Predictions of a model fitted to DFT for materials that may not exist (not simulated directly).

With ML-r2SCAN with HSE06's shift, we obtain for a-Si$_{0.66}$Mg$_{0.34}$O$_{1.107}$N$_{0.369}$ (remark: a learned potential made the glass; this method failed a lab check) an estimated optical band gap (Tauc) of 5.44 eV.
With ML-r2SCAN with HSE06's shift, we obtain for amorphous Na15Co30As46S9 (remark: a learned potential made the glass; this method failed a lab check) an estimated optical band gap (Tauc) of 1.84 eV.
With ML-r2SCAN with HSE06's shift, we obtain for a-Si$_{0.6}$Ca$_{0.23}$Al$_{0.11}$B$_{0.06}$O$_{1.064}$N$_{0.414}$ (remark: a learned potential made the glass; this method failed a lab check) an estimated optical band gap (Tauc) of 5.50 eV.
Calculations on amorphous Ge27As34Te22Se17 with ML-r2SCAN with HSE06's shift (remark: a learned potential made the glass; this method failed a lab check) yield an estimated optical band gap (Tauc) of 0.75 eV.